Estimates from a network trained on simulations for materials that may not exist.

1. LiNiGa in Pnma: ML-r2SCAN meta-GGA resistivity scaling figure of merit ρλ for the best axis 9 ×10⁻¹⁶ Ω m²
2. FePd2Pt in P4mm: ML-r2SCAN meta-GGA resistivity scaling figure of merit ρλ for the best axis 7 ×10⁻¹⁶ Ω m²
3. Sc3RhMg2In3 in P-62m: ML-r2SCAN meta-GGA resistivity scaling figure of merit ρλ for the best axis 13 ×10⁻¹⁶ Ω m²
4. La₆Sb₂Ga in P6̄2m, No. 189: ML-r2SCAN meta-GGA resistivity scaling figure of merit ρλ for the best axis 30 ×10⁻¹⁶ Ω m²